Machine-learning estimates, not calculations

m-HfO2, complex of a Fe atom occupying a Hf site and Lu on the Hf site by ML-predicted HSE06 -> stabilization energy of the pair in Fe_Hf(0) + Lu_Hf(-1) → Fe_Hf–Lu_Hf(-1) 0.2 eV
HfZrO4 (Pc), Lu_Zr-W_Zr pair, an ordered alloy by ML-HSE06 -> binding energy of the neutral pair 3.16 eV
β-Ga2O3 (C2/m), nearest-neighbour configuration of Al occupying one Ga site and one La atom in place of a host Ga atom by ML-predicted HSE06 -> binding energy of the pair in charge state +1 0.11 eV
InGaZnO4 (P2/m), Sr_Zn-Sr_Zn complex, an ordered alloy by surrogate HSE06 -> association energy for Sr_Zn(0) + Sr_Zn(+1) → Sr_Zn–Sr_Zn(+1) 0.14 eV
wurtzite AlN, 1NN complex of a single Mg atom replacing Al with a single Cl atom replacing N by ML-estimated HSE06 -> complex binding energy, Cl_N(0) + Mg_Al(-1) → Cl_N–Mg_Al(-1) 0.54 eV
Si-I, substitutional selenium dopant paired with vanadium in an interstitial position by ML-estimated hybrid DFT (HSE06) -> complex binding energy for Fermi energy at mid-gap (isolated defects minus complex) 0.89 eV
tetragonal GeO2, Mo atom occupying a Ge site beside Ga substituting for O by surrogate HSE06 -> energy lowering upon pairing, Ga_O(-1) + Mo_Ge(+1) → Ga_O–Mo_Ge(0) 1.44 eV
wurtzite GaN, Mn_Ga-S_N pair by surrogate HSE06 -> complex binding energy for total charge +2 -0.12 eV
periclase (MgO), La on the Mg sublattice and the H_i defect side by side by ML-estimated HSE06 -> charge-neutral pair binding energy 3.29 eV
zinc-blende GaAs, Al on Ga's site next to Hf on Ga's site by estimated HSE06 -> binding energy in the neutral charge state -0.01 eV
quartz (SiO2) (P3221), Hf on Si's site next to S on O's site by surrogate HSE06 -> pair binding energy (Hf_Si(0) + S_O(+2) + h⁺ → Hf_Si–S_O(+3)) 2.34 eV
monoclinic ZrO2, nearest-neighbour configuration of a single O interstitial and interstitial K by ML-predicted HSE06 -> binding energy evaluated at mid-gap 0.87 eV
HfSiO4 (I41/amd), nearest-neighbor pair of a Fe interstitial and Sr on the Si site by surrogate HSE06 -> binding energy (positive if they attract) (between neutral defects) 5.38 eV
bixbyite In2O3, extra Cu atom between lattice sites directly beside C substituting for O by ML-HSE06 -> stabilization energy of the pair in C_O(+5) + Cu_i(+2) → C_O–Cu_i(+7) -2.15 eV
anatase TiO2 (I41/amd), nearest-neighbor pair of Mg on the Ti site and Hf at a Ti site by estimated HSE06 -> binding energy (positive if they attract) (between neutral defects) 0.06 eV
4H-SiC, Ga atom occupying a Si site paired with a N_i interstitial by ML-predicted HSE06 -> binding energy of the pair in charge state -2 -0.55 eV